{"compound": "Mg2TiC", "space_group": "P63/mmc", "method": "ML-r²SCAN", "ρ(300 K) [μΩ cm]": 12.5}
{"compound": "monoclinic Ca5GeP2", "space_group": "C2/c", "method": "ML-r2SCAN+rVV10", "estimated E_gap [eV]": 0.46}
{"compound": "YTh3Cu2O9", "space_group": "C2/c", "method": "ML-r2SCAN+U", "estimated E_gap [eV]": 1.93}
{"compound": "amorphous Mg9Ni15Ta76", "method": "ML-r²SCAN", "remark": "a learned potential made the glass; the modulus is about 15% above a fully relaxed glass's", "Young's modulus [GPa]": 125}
{"compound": "Ag", "space_group": "Fm-3m", "system": "dilute As solute", "method": "ML-r²SCAN", "solution enthalpy referenced to the pure solute element [eV]": 0.39}
{"compound": "amorphous Zn0.44Sn0.31In0.25O1.44", "method": "ML-r2SCAN with HSE06's shift", "remark": "a learned potential made the glass; this method failed a lab check", "estimated optical band gap (Tauc) [eV]": 2.10}
{"compound": "amorphous Si0.89Y0.07Sc0.04O1.945", "method": "ML-r²SCAN", "remark": "a learned potential made the glass", "energy of formation per atom [eV/atom]": -2.99}
{"compound": "monoclinic Y2GaTe3AuS3", "space_group": "C2/m", "method": "ML-r2SCAN+rVV10", "compression modulus [GPa]": 31.8}
{"compound": "cubic Be6PdO8", "space_group": "Fm-3m", "method": "ML-r²SCAN", "directionally averaged lattice thermal conductivity κl at room temperature for a monoisotopic composition (Peierls–Boltzmann equation, r2SCAN) [W m-1 K-1]": 44}
{"compound": "NdTe (100) contact on CsCl (110)", "method": "ML-r2SCAN+rVV10 with HSE06 band edges", "remark": "this method failed a lab check; 4f levels left out", "n-SBH [eV]": 1.43}
{"compound": "CrB on O-terminated diamond(001)", "method": "ML-r2SCAN with HSE06 band edges", "remark": "this method failed a lab check", "n-SBH [eV]": 3.13}
{"compound": "tetragonal AsTeO4Br", "space_group": "P4/n", "system": "Br vacancy", "method": "ML-HSE06", "remark": "further charges may be stable", "(0/+) CTL above the VBM [eV]": 2.49}
{"compound": "LaPt2/GaN (10-10) contact", "method": "ML-r²SCAN", "interfacial energy per unit area (γ_int) [J/m²]": 0.92}
{"compound": "monoclinic CdSnGeO5", "space_group": "C2/c", "method": "ML-HSE06", "ε∞": 3.60}
{"compound": "tetragonal Y4HfPd15", "space_group": "P4/mmm", "method": "ML-r²SCAN", "enthalpy of formation [eV/atom]": -0.88}
{"compound": "monoclinic Ca2La3S6", "space_group": "C2/m", "method": "ML-r2SCAN+rVV10", "enthalpy of formation [eV/atom]": -2.45}
{"compound": "Al2O3 (100) (β-gallia type)–Ga (010) interface", "method": "ML-r2SCAN+rVV10 with HSE06 band edges", "n-SBH [eV]": 3.31}
{"compound": "Be2HfNbRu4", "space_group": "R-3m", "system": "(10-10) surface", "method": "ML-r²SCAN", "surface energy per unit area [J/m²]": 2.64}
{"compound": "monoclinic BiTa2S7", "space_group": "C2/m", "method": "ML-HSE06", "estimated E_gap [eV]": 0.00}
{"compound": "monoclinic La2Y3Sc", "space_group": "C2/c", "method": "ML-r²SCAN", "estimated E_gap [eV]": 0.00}
{"compound": "orthorhombic Hf2TiN3", "space_group": "Cmc2_1", "method": "ML-r²SCAN", "shear modulus G [GPa]": 157}
{"compound": "trigonal Co33Pd9Pt10", "space_group": "P-3m1", "method": "ML-r²SCAN", "enthalpy of formation [eV/atom]": -0.04}
{"compound": "(116) tetragonal Mg2In4Ag8Mo9 surface", "space_group": "I-4m2", "method": "an ML model of the study of adsorption in HSE06 (starting from r2SCAN's structures)", "H adsorption energy (HSE06) [eV]": -0.68}
{"compound": "ZrTi3Ru2", "space_group": "P4/mmm", "method": "ML-r²SCAN", "enthalpy of formation [eV/atom]": -0.53}
{"compound": "orthorhombic ordered Cs1.5Rb0.5Se", "space_group": "Ibam", "method": "ML-r2SCAN+rVV10", "CBM effective mass [m_0]": 0.32}
{"compound": "crystalline Mg3Al/amorphous ZrO2, with 7 interfacial O atoms per nm²", "method": "ML-r²SCAN", "remark": "a learned potential made the glass", "unrelaxed work of separation [J/m²]": 3.57}
{"compound": "hexagonal NbN (10-10)/Nb3Ge (110) interface", "method": "ML-r2SCAN+rVV10", "remark": "this method failed a lab check", "interface separation energy [J/m²]": 3.94}
{"compound": "CuCl (110)/ZnIn2Te4 (100) heterojunction", "method": "ML-r2SCAN+rVV10 with HSE06 band edges", "valence band lineup (film measured from the substrate) [eV]": 0.08}
{"compound": "Hg0.1875Mg0.8125S/In0.1875Al0.8125P on InAs(001)", "method": "ML-HSE06 with spin–orbit coupling", "remark": "this method failed a lab check", "valence band lineup (first layer measured from the second layer) [eV]": -1.13}
{"compound": "monoclinic TeIr4Pt4Se10O", "space_group": "P2_1", "method": "ML-r2SCAN+rVV10", "compression modulus [GPa]": 125}
{"compound": "monoclinic Sr3MgZn3As4P2", "space_group": "P2_1", "method": "ML-r2SCAN+rVV10", "shear modulus G [GPa]": 37.4}
{"compound": "monoclinic Sr2NbMoO6", "space_group": "P2_1/c", "method": "ML-r²SCAN", "compression modulus [GPa]": 172}